Machine-learning estimates for known or invented materials (not simulated directly)

Compound & Space group & System & Theory & Remark & Result \\
\hline
amorphous silicon tantalum aluminum oxynitride (Si$_{0.47}$Ta$_{0.29}$Al$_{0.24}$O$_{1.374}$N$_{0.434}$) & - & - & ML-HSE06 & a learned potential made the glass & predicted bandgap with tail states 3.66 eV \\
Ga$_{2}$Te$_{5}$ (2L) & - & - & ML-r2SCAN+rVV10 & this method failed a lab check & work of separation 0.280 J/m² \\
Ca$_{2}$MgWN$_{4}$ & #31 & - & ML-r2SCAN & - & average electron effective mass 1.62 m₀ \\
SmBi4Sb3Te3 & C2/c & - & ML-r2SCAN & - & average electron effective mass 0.152 m₀ \\
Fm-3m Ag(111) on Pnma Ca2Ge(001), fit 3 & - & - & ML-r2SCAN+rVV10 & this method failed a lab check & work of separation 1.40 J/m² \\
junction between BiScO$_{3}$ and LaGaO$_{3}$, (001) orientation, at the in-plane lattice constant of BiScO$_{3}$ & - & - & an ML model of a dielectric-dependent hybrid with spin–orbit coupling & this method failed a lab check & conduction band offset (LaGaO$_{3}$ relative to BiScO$_{3}$) 1.08 eV \\
NiAl (110) deposited on Nb$_{2}$O$_{5}$ (110) & - & - & ML-r2SCAN+rVV10 with HSE06 band edges & - & n-SBH 0.69 eV \\
Sn$_{3}$GeS$_{4}$ & #160 & (0001) surface plane, from the bulk band edges & ML-r2SCAN+rVV10 & - & IP 4.46 eV \\
amorphous Ti46Pt40Y14 oxide & - & - & ML-r2SCAN+rVV10 & a learned potential made the glass & E 101 GPa \\
Ga$_{3}$AlN$_{4}$ & #215 & $\mathrm{Ag_{Ga}}$ center & ML-r2SCAN with HSE06 band edges & further charges may be stable & (−/0) thermodynamic transition level above the valence band edge 1.84 eV \\
VCo$_{20}$Ge$_{2}$C$_{6}$ & #225 & (311) surface plane & ML-LDA & - & vacuum work function 4.95 eV \\
monolayer α-In2Se3 (octahedral In down) on As(01-12) & - & - & ML-r2SCAN+rVV10 & - & unrelaxed separation energy per unit area 0.35 J/m² \\
Ca2Mn2Pt3O10 & C2/m & - & ML-r2SCAN & - & static relative permittivity 12.0 \\
Y$_{5}$Ta$_{5}$Sb$_{2}$Ir$_{4}$ & #1 & Y–Ir antisite pair, charge: 0 & ML-r2SCAN & - & formation energy of a pair of neighbouring anti-site defects 3.56 eV \\
CaGdGaO$_{4}$ & #19 & (013) surface plane & ML-r2SCAN & - & surface energy σ 1.26 J/m² \\
a-Si$_{0.72}$B$_{0.23}$Li$_{0.05}$O$_{x}$ & - & - & ML-r2SCAN+rVV10 & a learned potential made the glass & ΔE$_{form}$ -2.87 eV/atom \\